Properties predicted by machine learning for possibly hypothetical materials (not first-principles results).

[ML-DFT (r2SCAN)] monoclinic Ga₃BO₆ (P2/m): predicted Eg = 3.39 eV